formula, symmetry, theory, remark, result
HgCu₂In₄GeSe₆, I-42m, ML-r2SCAN, -, Debye temperature of the mean phonon frequency 233 K
melt-quenched amorphous (TiO₂)₀.₇₅(SiO₂)₀.₂₅, -, ML-r2SCAN+rVV10, a learned potential made the glass, mean bond length 1.855 Å
Sr4AlTiO8, Cmmm, ML-r2SCAN+U, -, universal anisotropy index 0.079
ULi₃Ge₂Te₆, C2/m, ML-r2SCAN+rVV10 shifted to the HSE06 gap, -, onset of direct absorption at 1 per μm 1.23 eV
W₂Sr₃O₇, Cm, ML-r2SCAN, -, lowest plasma frequency 0.18 eV
Pd₆TiLi, Fm-3m, ML-r2SCAN, -, density 9.9 g/cm³
HfTi2NiPd2Al3, Amm2, ML-r2SCAN, -, elastic constant (C33) 231 GPa
WZr₂MnO₈, Immm, ML-r2SCAN+U, -, hole density of states mass 4.9 m_e